Machine-learning estimates, not calculations

a Pnma Ni2Ge(100)/I4/m Nb5Te4(110) junction was studied in ML-r²SCAN+rVV10, where its work of separation per unit area equals 1.72 J/m2.

Fm-3m InTe(111) on Pm-3m KTaO3(110) was studied in ML-r²SCAN+rVV10 (remark: this method failed a lab check: work of separation), where its work of separation per unit area equals 0.78 J/m2.

a P4/nmm SnO(001)/Pnma NaMgF3(101) junction was studied in ML-r²SCAN+rVV10, where its work of separation per unit area equals 0.29 J/m2.

an Ibam V6Si5(010)/Fm-3m Cu(110) junction was studied in ML-r²SCAN+rVV10, where its work of separation per unit area equals 3.32 J/m2.

a P6_3mc CdBr2(0001)/P6_3/mmc InGaO3(10-10) junction was studied in ML-r²SCAN+rVV10, where its work of separation per unit area equals 0.25 J/m2.

a F-43m InP(110)/Pna2_1 BiInO3(100) junction was studied in ML-r²SCAN+rVV10, where its work of separation per unit area equals 1.22 J/m2.

Within ML-r²SCAN+rVV10, a CuZn(110)/MgAl2O4(001) stack (remark: this method failed a lab check: a work of adhesion's change between two substrates) is found to have an interface separation energy of 0.59 J/m2.

Within ML-r²SCAN+rVV10, R-3m HgIn(01-12) on P6/mmm VB2(10-12) is found to have a work of separation per unit area of 2.38 J/m2.

Within ML-r²SCAN+rVV10, a P6_3/mmc MoSe2(0001)/Fd-3m Ge(100) junction is found to have a work of separation per unit area of 0.46 J/m2.

a P6_3/mmc Cd(0001)/I-42d ZnGeP2(110) junction was studied in ML-r²SCAN+rVV10 (remark: this method failed a lab check: work of separation), where its work of separation per unit area equals 0.9 J/m2.

Within ML-r²SCAN+rVV10, C2/m CoGe(001) on Fm-3m CsF(100) (remark: this method failed a lab check: work of separation) is found to have a work of separation per unit area of 0.82 J/m2.

Within ML-r²SCAN+rVV10, P-3m1 PtSe2(0001) on Pmmn CuTe(001) is found to have a work of separation per unit area of 0.36 J/m2.

a Pnma Cr3C(010)/P-3m1 Ag2BaS2(0001) junction was studied in ML-r²SCAN+rVV10 (remark: this method failed a lab check: work of separation), where its work of separation per unit area equals 2.41 J/m2.

Within ML-r²SCAN+rVV10, Fm-3m LaH2(110) on P4132 Ta3Al2C(110) is found to have a work of separation per unit area of 1.97 J/m2.

Within ML-r²SCAN+rVV10, an I4/mcm Mo5Ge3(110)/P-3m1 SnSe2(0001) junction (remark: this method failed a lab check: work of separation) is found to have a work of separation per unit area of 2.75 J/m2.

a P-6m2 TaN(10-10)/P6_3/mmc Cd(0001) junction was studied in ML-r²SCAN+rVV10, where its work of separation per unit area equals 0.84 J/m2.